Estimates for ideal, clean interfaces

formula	method	remark	work of separation [J/m²]
Fd-3m Si(110) on C2/m MgV2O6(10-1)	estimated r²SCAN+rVV10	-	1.6
Cr<sub>3</sub>Si(100) [Pm-3n]/BiAlO<sub>3</sub>(11-20) [R3c] junction	estimated r²SCAN+rVV10	this method failed a lab check: work of separation	2.2
LiRhO<sub>2</sub>(0001) [R-3m]/4H SiC(0001)A junction	estimated r²SCAN+rVV10	-	3.1
CrO<sub>2</sub>(110) [P4<sub>2</sub>/mnm]/Ti<sub>3</sub>AlN(110) [Pm-3m] junction	estimated r²SCAN+rVV10	-	5.3
CoGe(110) [C2/m]/Ta(110) [Im-3m] junction	estimated r²SCAN+rVV10	-	4.7
Pd<sub>3</sub>Sn(111) [Pm-3m]/BeO(0001)A [P6<sub>3</sub>mc] junction	estimated r²SCAN+rVV10	this method failed a lab check: work of separation	0.8
R3m NiS(02-21) on P4/mmm PdHg(110)	estimated r²SCAN+rVV10	-	1.3
Pnma SnS(100) on I-42d AgAlSe2(103)	estimated r²SCAN+rVV10	-	0.3